compound, space group, functional, result
tetragonal NdEuCu2Se2F2, P4mm, ML-r²SCAN, energy separation to the next valence band of the same spin 0.00 eV
NaY7Mg7Ga7Pt15, P1, ML-r²SCAN, E_coh (SOC) 4.7 eV/atom